Source of all values: a machine-learned model estimating the named method's output, not calculations or measurements. Some random noise has been added.

For the P3V cluster in silicon-I with an extra cobalt atom between lattice sites attached, the ML-estimated HSE06 hybrid DFT trap binding energy (last interstitial only, all species neutral, positive if trapped) is about 3.52 eV.
For the Eb for neutral defects (> 0 is attractive) for Hf on Si's site next to interstitial N in zinc-blende SiGe (F-43m, an ordered alloy), the ML-estimated HSE06 hybrid DFT value is 2.11 eV.
According to ML-estimated HSE06 hybrid DFT, the binding energy E_b (neutral defects, energy released on pairing) for a complex of substitutional Al and substitutional Re in Ge equals 0.1 eV.
Note that the ML-estimated HSE06 hybrid DFT pair binding energy (neutral defects, energy released on pairing) for Ru on Si's site next to W on Si's site in zinc-blende SiGe (F-43m, an ordered alloy) is 0.5 eV.
Within the ML-estimated HSE06 hybrid DFT approximation, the pairing energy for neutral defects (energy released on pairing) for the Ni-Al pair (Ni_Ge–Al_Ge) in Ge takes the value about 0.0 eV.
The short answer is that the ML-estimated HSE06 hybrid DFT incremental interstitial binding energy for a single hafnium interstitial added to a vacancy with three Sb on neighbouring lattice sites in diamond-cubic Ge (Fd-3m) (remark: all defects neutral) is 2.18 eV.
Our ML-estimated HSE06 hybrid DFT estimate of the interstitial detachment energy (cost of moving the added interstitial far from the cluster, all species neutral) for diamond cubic Si (Fd-3m) containing fluorine at an interstitial site attached to the dopant-decorated vacancy GaV is 2.8 eV.
For reference, the ML-estimated HSE06 hybrid DFT binding energy (positive if they attract) (between neutral defects) for Cu at an interstitial site paired with Fe at an interstitial site (Cu$_{i}$–Fe$_{i}$) in zincblende Si$_{0.5}$Ge$_{0.5}$ (ordered alloy) is about 0.4 eV.
The ML-estimated HSE06 hybrid DFT functional places the pair binding energy (neutral pair from neutral constituents, positive if bound) for a Mn–Au defect pair (Mn_{Ge}–Au_{Ge}) in zinc blende Si0.5Ge0.5 (ordered alloy phase) at about 0.8 eV.
In this work, the Eb (neutral defects, isolated defects minus complex) for the cobalt–chromium complex (Co_i–Cr_i) in zinc-blende SiGe (F-43m, modeled as an ordered alloy) at the ML-estimated HSE06 hybrid DFT level is 1.48 eV.
Q: What is the ML-estimated HSE06 hybrid DFT complex binding energy for neutral pair from neutral constituents (> 0 is attractive) for a Bi–Sr defect pair (Bi_Si–Sr_Si) in zinc-blende SiGe (ordered alloy structure)? A: 1.17 eV.
Evaluating the total vacancy-dopant binding energy for the dopant-decorated vacancy In2Zn2V in Ge (remark: all defects neutral) with ML-estimated HSE06 hybrid DFT gives 3.6 eV.
Our ML-estimated HSE06 hybrid DFT estimate of the pairing energy (isolated defects minus complex) for neutral pair from neutral constituents for the rhenium-gold pair (Re_Si–Auᵢ) in diamond cubic silicon (Fd3̄m) is about 1.3 eV.
Based on ML-estimated HSE06 hybrid DFT, the binding energy of the added interstitial for Si containing sulfur at an interstitial site attached to the Be2V complex (remark: all defects neutral) is estimated at about 6.3 eV.
When the Ga2V complex in diamond-cubic Ge (Fd-3m) after capturing a single oxygen interstitial is treated with ML-estimated HSE06 hybrid DFT, the capture energy (drop in energy on adding one neutral interstitial to the neutral cluster) is 2.6 eV.
